Surrogate-model predictions

estimated hybrid DFT (HSE06) gives the silicon-gallium pair (Si_{i}–Ga_{Si}) in 4H-carborundum in P6_3mc a pairing energy for Ga_{Si}[-] + Si_{i}[0] ⇌ (Ga_{Si}-Si_{i})[-] (energy cost of separating the pair) of 0.38 eV.
ML-hybrid DFT (HSE06) gives the tungsten-tungsten pair (W_{Hf}–W_{Hf}) in ferroelectric orthorhombic hafnium dioxide a pairing energy for W_{Hf}[0] + W_{Hf}[0] ⇌ (W_{Hf}-W_{Hf})[0] (energy cost of separating the pair) of 0.23 eV.
ML-estimated hybrid DFT (HSE06) predicts that the silicon-arsenic pair (Si_{Al}–As_{Al}) in α-aluminium oxide in R-3c has a pairing energy for As_{Al}[2-] + Si_{Al}[-] ⇌ (As_{Al}-Si_{Al})[3-] (energy cost of separating the pair) of 1.04 eV.